{"formula": "PdBa4Si8", "sg": "Pmm2", "xc": "ML-r2SCAN+rVV10", "E_form [eV/atom]": -0.43}
{"formula": "In3ScMg6La3", "sg": "Fmmm", "case": "La–Sc exchange defect, charge: 0", "xc": "ML-r²SCAN", "close anti-site pair energy [eV]": 0.15}
{"formula": "MgHfBaO4", "sg": "P21/c", "xc": "ML-r²SCAN", "optical dielectric constant": 3.82}
{"formula": "MnBaS3", "sg": "P63/mmc", "xc": "ML-HSE", "estimated bandgap [eV]": 0.61}
{"formula": "AuW4Rh2Co2", "sg": "Imm2", "xc": "ML-r²SCAN", "ωp [eV]": 3.52}
{"formula": "GaAs0.625P0.375/Al0.1875Ga0.8125As0.625P0.375 heterostructure, coherently strained to (110)-oriented Ge", "xc": "ML-HSE06+SOC", "remark": "this method failed a lab check", "conduction-band edge of Al0.1875Ga0.8125As0.625P0.375 above that of GaAs0.625P0.375 [eV]": 0.13}
{"formula": "SrGe2O5", "sg": "I-42m", "case": "Sr vacancy migration, ion charge: 2, path: the easiest", "xc": "ML-HSE06 on a learned potential's paths", "barrier height for migration [eV]": 2.65}
{"formula": "Pd2AgAs", "sg": "Cmcm", "case": "(101) surface", "xc": "ML-r²SCAN", "surface formation energy [J/m2]": 0.94}
{"formula": "La7BiS5", "sg": "Cmcm", "xc": "ML-r2SCAN+rVV10", "incompressibility [GPa]": 73}
{"formula": "La4Al2Ge7N14", "sg": "Fdd2", "case": "Si on Al's site", "xc": "ML-HSE", "remark": "further charges may be stable", "(0/+1) CTL above the VBM [eV]": 2.90}
{"formula": "InAs/In0.25Al0.75As0.125Sb0.875 on GaSb(001)", "xc": "ML-HSE06+SOC", "remark": "this method failed a lab check", "conduction-band edge of In0.25Al0.75As0.125Sb0.875 above that of InAs [eV]": 1.42}
{"formula": "Zn3AsP", "sg": "P21/m", "xc": "ML-r²SCAN", "estimated bandgap [eV]": 0.28}